Output of a DFT surrogate for known or invented materials (not calculations):

When EuVO₄ (europium orthovanadate) [P3₁21] (temperature: 300 K) is calculated with ML-r2SCAN meta-GGA, the lattice thermal conductivity κ_l in the absence of isotopic disorder is 2.5 W/(m·K).

We ran ML-r2SCAN meta-GGA on CsAgI₂ [I4/mcm] and found that its isotropic average of the lattice thermal conductivity tensor at 300 K without isotopic disorder (phonon Boltzmann equation, r2SCAN meta-GGA) is 0.4 W/(m·K).

When BeSnP₂ [I4̄2d] (temperature: 300) is calculated with ML-r2SCAN meta-GGA, the isotropic average of the lattice thermal conductivity tensor at 300 K without isotopic disorder (phonon Boltzmann equation, r2SCAN meta-GGA) is 41 W/(m·K).

When Rb₂Tl₂ZrSn₂Te₉ [Fmmm] (temperature: 300) is calculated with ML-r2SCAN+rVV10, the isotropic average of the lattice thermal conductivity tensor at 300 K without isotopic disorder (phonon Boltzmann equation, r2SCAN meta-GGA) is 0.30 W/(m·K).

We ran ML-r2SCAN meta-GGA on BiThPaO₆ [Imm2] (temperature: 300 K) and found that its lattice thermal conductivity κ_l in the absence of isotopic disorder is 3.0 W/(m·K).

We ran ML-r2SCAN meta-GGA on Cs₆NbSb₃ [P2₁/m] and found that its isotropic average of the lattice thermal conductivity tensor at 300 K without isotopic disorder (phonon Boltzmann equation, r2SCAN meta-GGA) is 0.3 W/(m·K).

We ran ML-r2SCAN+rVV10 on CsGdTe2 [Pm] (temperature: 300) and found that its isotropic average of the lattice thermal conductivity tensor at 300 K without isotopic disorder (phonon Boltzmann equation, r2SCAN meta-GGA) is 1.7 W/(m·K).

We ran ML-r2SCAN+rVV10 on FrCs3Cd6O8 [Immm] and found that its isotropic average of the lattice thermal conductivity tensor at 300 K without isotopic disorder (phonon Boltzmann equation, r2SCAN meta-GGA) is 1.0 W/(m·K).